Surrogate-model predictions

ML-predicted HSE run on wurtzite BeO in P63mc, F on O's site next to Mg on Be's site finished: binding energy (positive if they attract) (Fermi level at mid-gap) = 0.35 eV
surrogate HSE run on wurtzite AlN, Fe_Al–Ge_Al pair finished: binding energy (positive if they attract) (Fe_Al(-1) + Ge_Al(+1) → Fe_Al–Ge_Al(0)) = 0.62 eV